crystal & functional & remark & electron Schottky barrier [eV] \\
\hline
W$_{2}$C(101) [Pbcn]/Zn$_{2}$SnO$_{4}$(001) [Imma] [spinel (100)] Schottky contact & ML-r2SCAN+rVV10 with HSE06 band edges & this method failed a lab check & 0.01 \\